Estimates, from a fitted model

# ML-estimated point of fusion [kelvin]; ML-estimated bulk modulus [GPa]; ML-estimated average atomic volume [Å³]; ML-estimated enthalpy of formation ΔH_f [eV/at.]; ML-estimated thermal conductivity k [W m⁻¹ K⁻¹]
Ir2Ca5: 1155 45.6 28 -0.30 15
Sc2Se2O7: 1257 64 13.8 -2.3 3.1
LuAsI3Cl3: 626 12.5 35 -1.2 0.66
MgBrF: 1129 39.6 18.7 -2.8 3.8
Ta0.985Zn0.12S1.88: 1728 95 19.2 -1.2 2.3
RhSn3Cu3Y2: 1446 94 19.1 -0.59 18
VLa: 1209 49.3 25 0.11 8
K3PrI6: 848 11.4 45 -1.7 0.54
In2La: 1544 56 28 -0.58 9
Ru8Sm26Si9 (P4/mbm): 1326 64 25 -0.59 1.2
CuTiO3: 1680 90 11.0 -2.3 4.1
Hg6Co2Fe14Ta3: 1397 153 14.1 0.02 10
Al8Rb2Te2C5N6: 1637 68 16.9 -0.76 5.9
P2CrAl: 1476 89 16.7 -0.57 9
Ba0.3Sr0.7F2: 1592 64 17.3 -4.2 3.4
Na3BiS3: 987 25.7 24 -1.0 0.9